Estimated by a model fitted to DFT

estimated HSE06 predicts that a complex of the Cl-on-O substitution and the Nb_Ga substitutional defect at nearest-neighbour separation in β-Ga2O3 has a binding energy evaluated at mid-gap of -1 eV.